Predictions of a model fitted to DFT for materials that may not exist.

When TlV on a-Al2O3, with 4.5 interfacial O atoms per nm² is calculated with ML-DFT (r2SCAN) (remark: a learned potential made the glass; this method failed a lab check), the Φm,eff is 4.53 eV.